Estimates from a network trained on simulations for possibly hypothetical materials.

With ML-r2SCAN, we obtain for trigonal AgF6KTh (P-3, No. 147) (at 300 K) a lattice thermal conductivity of 1.21 W/(m K).
With ML-r2SCAN, we obtain for tetragonal BeCN2(110) surface (I-42d, No. 122) an estimated gap at face of 4.59 eV.
Calculations on a neutral missing Sr atom (VSr) in orthorhombic B4S7Sr (Pmn2_1, No. 31) (Sr-rich) with ML-r2SCAN+rVV10 yield a unrelaxed formation energy of 7.1 eV.
With ML-HSE06 + spin-orbit coupling, we obtain for In0.5625Ga0.4375P0.9375Sb0.0625/Al0.3125Ga0.6875As0.8125Sb0.1875 on InP(001) an estimated first layer's gap of 1.20 eV.